# Properties predicted by machine learning for possibly hypothetical materials

We ran ML-RPBE on cubic AuZnTiNi (110) [F-43m] and found that its adsorption energy of CO calculated with the RPBE functional is -1.57 eV.